# A fitted model's guesses for known or invented materials

[ML-r2SCAN] Dy3Mg2Sn6Au12 [#3]: room-temperature resistivity = 43.9 uOhm cm
[ML-r2SCAN] LaZr4N5 [I4/m]: room-temperature resistivity = 23.9 uOhm cm
[ML-PBEsol] Cu2Rh3 [#64]: room-temperature resistivity = 17.1 uOhm cm
[ML-r2SCAN] Ni2BiSb [#187]: room-temperature resistivity = 11.8 uOhm cm
[ML-r2SCAN] Fe4Mg2H [#12]: room-temperature resistivity = 21.9 uOhm cm
[ML-r2SCAN] La6Sc2VZn2Si6B6 [#99]: room-temperature resistivity = 85 uOhm cm
[ML-r2SCAN] Ti6Ga2N [P4/mmm]: room-temperature resistivity = 84 uOhm cm
[ML-r2SCAN] MgZr6Sn2NO2 [#4]: room-temperature resistivity = 92 uOhm cm
[ML-PBEsol] MgAl6Ga2Au4 [C2]: room-temperature resistivity = 11.7 uOhm cm
[ML-PBEsol + SOC] LaPtGa [#189]: room-temperature resistivity = 69 uOhm cm
[ML-r2SCAN] Mn3Co4Si3Ge3 [#35]: room-temperature resistivity = 53 uOhm cm
[ML-r2SCAN] Mg6Ta2C [Fm-3m]: room-temperature resistivity = 25.2 uOhm cm
[ML-PBEsol] La3VNi12Ge3B2 [#166]: room-temperature resistivity = 79 uOhm cm
[ML-PBEsol + SOC] Al14Ga2Si7Sn [Cmm2]: room-temperature resistivity = 24.1 uOhm cm
[ML-r2SCAN] Ta3Pt4 [R-3]: room-temperature resistivity = 122 uOhm cm
[ML-r2SCAN] ZrTe3 [#11]: room-temperature resistivity = 64 uOhm cm
[ML-r2SCAN] Ba2Zn6Ge3 [#189]: room-temperature resistivity = 81 uOhm cm
[ML-PBEsol] Mn5CP2 [#12]: room-temperature resistivity = 122 uOhm cm
[ML-r2SCAN] TiDySb [#129]: room-temperature resistivity = 47 uOhm cm
[ML-r2SCAN] TaMn2FeC [#123]: room-temperature resistivity = 26.3 uOhm cm
[ML-r2SCAN] Ce6Ni7Sn2Pd3 [#229]: room-temperature resistivity = 113 uOhm cm
[ML-r2SCAN] Ti3Al4C6 [#166]: room-temperature resistivity = 34.7 uOhm cm
[ML-r2SCAN] Sr3Cu2AgBi4Sb2 [#164]: room-temperature resistivity = 43.4 uOhm cm
[ML-r2SCAN] Y2Fe2Ni15 [#166]: room-temperature resistivity = 17.8 uOhm cm